A fitted model's guesses for materials that may not exist (not simulated directly):

| compound | space group | method | remark | top zone-centre optical mode [1/cm] |
|---|---|---|---|---|
| B2SbAs | P-4m2, #115 | ML-r2SCAN+rVV10 | without LO-TO splitting | 694 |
| Ba2Zn2P2S | P-1, #2 | ML-r²SCAN | without LO-TO splitting | 329 |